Estimates for ideal, clean interfaces

Ca(001) on a W2C(101) substrate by ML-predicted r2SCAN+rVV10 (remark: this method has passed no lab check, and failed one on pairs that react) -> ideal work of separation 2.34 J m⁻²
hexagonal YGa2(0001)/hexagonal SrCuAs(11-20) junction by ML-predicted r2SCAN+rVV10 (remark: this method failed a lab check: work of separation) -> ideal work of separation 1.93 J m⁻²
Ni(111) on a Li-ended LiAlO2(101) substrate by ML-predicted r2SCAN+rVV10 (remark: this method failed a lab check: a work of adhesion's change between two substrates) -> ideal work of separation 0.82 J m⁻²
cubic Fe(111)/orthorhombic IrGe(011) junction by ML-predicted r2SCAN+rVV10 -> ideal work of separation 3.41 J m⁻²
P-3m1 Co2AlSi2(0001) on Pm-3m LaB6(111) by ML-predicted r2SCAN+rVV10 -> ideal work of separation 1.93 J m⁻²
B2 YbIn(110)/face-centered cubic Ni(110) junction by ML-predicted r2SCAN+rVV10 -> ideal work of separation 2.97 J m⁻²
orthorhombic Ba3P4(010)/rhombohedral CaCN2(11-20) junction by ML-predicted r2SCAN+rVV10 -> ideal work of separation 0.89 J m⁻²
Sr(111) on a ScB2(10−11) substrate by ML-predicted r2SCAN+rVV10 (remark: this method has passed no lab check, and failed one on pairs that react) -> ideal work of separation 1.56 J m⁻²
D88 Ti5Si3(10-10)/cubic VH2(110) junction by ML-predicted r2SCAN+rVV10 -> ideal work of separation 4.41 J m⁻²
cubic SrHg(110)/cubic GaAs(110) junction by ML-predicted r2SCAN+rVV10 (remark: this method failed a lab check: work of separation) -> ideal work of separation 1.45 J m⁻²
orthorhombic Pd3S(001)/rhombohedral Sb2Te3(0001) junction by ML-predicted r2SCAN+rVV10 (remark: this method failed a lab check: work of separation) -> ideal work of separation 1.32 J m⁻²
B2 HoHg(110)/CsCl-type TiTc(100) junction by ML-predicted r2SCAN+rVV10 -> ideal work of separation 3.44 J m⁻²
hexagonal LaGa2(0001)/cubic ZrN(100) junction by ML-predicted r2SCAN+rVV10 -> ideal work of separation 1.76 J m⁻²
orthorhombic Y3Ge5(010)/trigonal SiTe2(10-10) junction by ML-predicted r2SCAN+rVV10 -> ideal work of separation 1.29 J m⁻²
P42/mnm GeO2(100) on C2/m Al2O3(100) by ML-predicted r2SCAN+rVV10 -> ideal work of separation 0.61 J m⁻²
D0a Cu3Al(100)/orthorhombic Ge2ON2(110) junction by ML-predicted r2SCAN+rVV10 (remark: this method failed a lab check: work of separation) -> ideal work of separation 2.04 J m⁻²
Ce(111) on MgF2(100) (rutile structure) by ML-predicted r2SCAN+rVV10 (remark: this method failed a lab check: a work of adhesion's change between two substrates) -> ideal work of separation 0.64 J m⁻²
monoclinic Hf2Te(001)/tetragonal CuAl2(101) junction by ML-predicted r2SCAN+rVV10 -> ideal work of separation 1.26 J m⁻²
Os(0001) on an InTaO4(010) substrate by ML-predicted r2SCAN+rVV10 (remark: this method failed a lab check: a work of adhesion's change between two substrates) -> ideal work of separation 1.86 J m⁻²
P63/mmc Na3As(0001) on Fmmm Rb2P3(111) by ML-predicted r2SCAN+rVV10 -> ideal work of separation 0.29 J m⁻²
TiN(001) on Al2SiO5(001) (andalusite structure) by ML-predicted r2SCAN+rVV10 (remark: this method failed a lab check: a work of adhesion's change between two substrates) -> ideal work of separation 0.91 J m⁻²
Re(0001) on a Cu2O(111) substrate by ML-predicted r2SCAN+rVV10 (remark: this method failed a lab check: a work of adhesion's change between two substrates) -> ideal work of separation 2.89 J m⁻²
R-3c InF3(0001) on R-3m Ba3As2O8(0001) by ML-predicted r2SCAN+rVV10 -> ideal work of separation 0.51 J m⁻²
monoclinic Y2SiO5(11-1)/cubic Rb2O(111) junction by ML-predicted r2SCAN+rVV10 -> ideal work of separation 1.33 J m⁻²
stannite-type Cu2CdSnTe4(001)/cubic TiPtGe(100) junction by ML-predicted r2SCAN+rVV10 -> ideal work of separation 1.94 J m⁻²
orthorhombic ScSi(010)/cubic Laves phase ZrW2(110) junction by ML-predicted r2SCAN+rVV10 -> ideal work of separation 3.53 J m⁻²
B35 CoSn(10-10)/orthorhombic YGe3(010) junction by ML-predicted r2SCAN+rVV10 -> ideal work of separation 2.91 J m⁻²
P-6m2 MoC(11-20) on Fm-3m ThN(100) by ML-predicted r2SCAN+rVV10 -> ideal work of separation 2.68 J m⁻²
Ce(111) on Ga2O3(0001) (corundum structure) by ML-predicted r2SCAN+rVV10 (remark: this method failed a lab check: a work of adhesion's change between two substrates) -> ideal work of separation 2.48 J m⁻²
P63/mmc Tl(0001) on P6/mmm YCo5(10-10) by ML-predicted r2SCAN+rVV10 -> ideal work of separation 2.37 J m⁻²
bct In(001)/CsCl-type TiRe(110) junction by ML-predicted r2SCAN+rVV10 -> ideal work of separation 2.9 J m⁻²
Pm-3m ScPt3(100) on P21/m Y2S3(10-1) by ML-predicted r2SCAN+rVV10 (remark: this method failed a lab check: work of separation) -> ideal work of separation 1.75 J m⁻²